A fitted model's guesses for materials that may not exist:

| compound | space group | functional | result |
|---|---|---|---|
| AcGeTaO6 | Cmcm | ML-r2SCAN | average electron effective mass 0.87 m_e |
| amorphous GeON (35.2 at.% Ge, 53.8 at.% O and 11 at.% N) | - | an ML model of a learned potential | mass density (ρ) 3.54 g/cc |